Surrogate-model predictions

Calculations on P4/mmm TiAl(101) on Cmce Ga(001) with ML-estimated r²SCAN+rVV10 yield a work of separation (WoS) of 2.59 J m⁻².
Calculations on Fm-3m TaC(100) on P-6m2 LiPd(10-10) with ML-estimated r²SCAN+rVV10 yield a work of separation (WoS) of 2.44 J m⁻².
With ML-estimated r²SCAN+rVV10, we obtain for Nb<sub>5</sub>Si<sub>3</sub>(100) [I4/mcm] deposited on MoSi<sub>2</sub>(001) [I4/mmm] a work of separation (WoS) of 3.96 J m⁻².
Calculations on Pt<sub>2</sub>Ge<sub>3</sub>(100) [Pnma] deposited on Na<sub>2</sub>S(111) [Fm-3m] with ML-estimated r²SCAN+rVV10 (remark: this method failed a lab check: work of separation) yield a work of separation (WoS) of 0.66 J m⁻².
Calculations on Ag(110) [Fm-3m] deposited on K<sub>2</sub>SnCl<sub>6</sub>(111) [Fm-3m] with ML-estimated r²SCAN+rVV10 (remark: this method failed a lab check: work of separation) yield a work of separation (WoS) of 0.53 J m⁻².
Calculations on In(101) [I4/mmm] deposited on FeNi(001) [P4/mmm] with ML-estimated r²SCAN+rVV10 yield a work of separation (WoS) of 2.37 J m⁻².
With ML-estimated r²SCAN+rVV10, we obtain for Pnma YF3(010) on P63/mmc BN(0001) a work of separation (WoS) of 0.27 J m⁻².
Calculations on P63/mmc Co(0001) on F-43m ScAuSn(110) with ML-estimated r²SCAN+rVV10 (remark: this method failed a lab check: work of separation) yield a work of separation (WoS) of 3.09 J m⁻².
With ML-estimated r²SCAN+rVV10, we obtain for Pm-3m KMnF3(111) on I-42d MgSiAs2(100) a work of separation (WoS) of 1.54 J m⁻².
With ML-estimated r²SCAN+rVV10, we obtain for FePt(100) [P4/mmm] deposited on TlSbTe<sub>2</sub>(11-20) [R-3m] (remark: this method failed a lab check: work of separation) a work of separation (WoS) of 1.8 J m⁻².
With ML-estimated r²SCAN+rVV10, we obtain for MgB-terminated aluminium diboride-structured MgB<sub>2</sub>(10−14) with a Pd(001) overlayer (remark: this method has passed no lab check, and failed one on pairs that react) an interfacial cleavage energy of 3.75 J m⁻².
With ML-estimated r²SCAN+rVV10, we obtain for NbSi<sub>2</sub>(0001) [P6<sub>2</sub>22] deposited on ZnTe(111)B [F-43m] (remark: this method failed a lab check: work of separation) a work of separation (WoS) of 1.19 J m⁻².